Machine-learning estimates, not calculations

{"compound": "body-centered cubic Nb(110)/trigonal Tm2O2S(0001)", "method": "ML-predicted r2SCAN+rVV10", "remark": "this method failed a lab check: work of separation", "work of separation [J/m²]": 2.34}
{"compound": "monoclinic CuNbO3(110)/cubic CdTe(100)", "method": "ML-predicted r2SCAN+rVV10", "work of separation [J/m²]": 0.66}
{"compound": "cubic BaSnO3(100)/tetragonal ThOS(001)", "method": "ML-predicted r2SCAN+rVV10", "work of separation [J/m²]": 0.93}
{"compound": "rhombohedral AgScO2(01-12)/PbFCl-type LaSF(001)", "method": "ML-predicted r2SCAN+rVV10", "work of separation [J/m²]": 0.87}
{"compound": "Pu2C3-type Y2C3(110)/tetragonal Mo5Si3(110)", "method": "ML-predicted r2SCAN+rVV10", "work of separation [J/m²]": 2.91}
{"compound": "tetragonal Ta2Se(001)/3C-Ag(111)", "method": "ML-predicted r2SCAN+rVV10", "work of separation [J/m²]": 0.87}
{"compound": "P63/mmc Pt2B(0001) on Fm-3m HgF2(111)", "method": "ML-predicted r2SCAN+rVV10", "remark": "this method failed a lab check: work of separation", "work of separation [J/m²]": 1.51}
{"compound": "oP10-CrB4(101)/cubic SrPd2(100)", "method": "ML-predicted r2SCAN+rVV10", "work of separation [J/m²]": 2.93}
{"compound": "cubic CaSe(100)/chalcopyrite MgGeAs2(001)", "method": "ML-predicted r2SCAN+rVV10", "work of separation [J/m²]": 0.64}
{"compound": "hexagonal Hf(10-11)/monoclinic Cu6Sn5(001)", "method": "ML-predicted r2SCAN+rVV10", "work of separation [J/m²]": 3.24}
{"compound": "CsCl-type VTc(110)/foordite SnNb2O6(11-1)", "method": "ML-predicted r2SCAN+rVV10", "remark": "this method failed a lab check: work of separation", "work of separation [J/m²]": 1.69}
{"compound": "cubic V3Sn(100)/hexagonal ScB2(11-20)", "method": "ML-predicted r2SCAN+rVV10", "work of separation [J/m²]": 4.09}
{"compound": "fcc Cu(100)/monoclinic Cu6Sn5(001)", "method": "ML-predicted r2SCAN+rVV10", "work of separation [J/m²]": 2.58}
{"compound": "rutile-type RuO2(110)/cubic BP(100)", "method": "ML-predicted r2SCAN+rVV10", "remark": "this method failed a lab check: work of separation", "work of separation [J/m²]": 3.43}
{"compound": "tetragonal TaRu(101)/cubic YIr2(111)", "method": "ML-predicted r2SCAN+rVV10", "work of separation [J/m²]": 4.27}
{"compound": "Al(001) deposited on N-terminated ε-TaN-structured TaN(11−21)", "method": "ML-predicted r2SCAN+rVV10", "remark": "this method has passed no lab check, and failed one on pairs that react", "work of separation [J/m²]": 2.47}